Surrogate-model predictions

Crystal & Symmetry & System & Theory & Remark & Result \\
\hline
monoclinic HfO2 & - & Cd_Hf-Si_Hf pair & surrogate HSE06 & shallow levels aren't counted & energy of the -3/-4 transition above the valence band top 5.47 eV \\
4H-SiC & - & Sb_C-Ti_Si complex & estimated HSE06 & shallow levels aren't counted & +2/+1 charge-state transition energy above the VBM 0.17 eV \\
tetragonal ZrO2 & - & 0 state of S_i & ML-predicted r2SCAN & - & rate-limiting migration barrier 0.92 eV \\
α-Al2O3 & - & substitutional Li on the Al site in the first coordination shell of one Sb atom in place of a host Al atom & ML-predicted HSE06 & - & complex binding energy with E_F at the valence band's top -0.34 eV \\
wurtzite GaN & P63mc & copper on the gallium site next to indium at a gallium site & surrogate HSE06 & - & binding energy (positive if they attract) (Cu_Ga(0) + In_Ga(0) → Cu_Ga–In_Ga(0)) 0.04 eV \\
wurtzite AlN & - & Ag_Al–V_Al complex in charge state -5 & estimated r2SCAN & - & migration barrier 2.33 eV \\
wurtzite ZnO & - & Ga on Zn's site next to Ti on Zn's site & estimated HSE06 & - & binding energy (positive if they attract) (Ga_Zn(+1) + Ti_Zn(+1) → Ga_Zn–Ti_Zn(+2)) -0.51 eV \\
alpha-quartz SiO2 & - & C atom at an interstitial site beside Sr replacing a Si atom & surrogate HSE06 & - & binding energy of the 0 complex 3.72 eV \\